ML estimates (not first-principles results).

1. BSeF (Pm, no. 6): ML-r²SCAN+rVV10 formation energy -1.38 eV per atom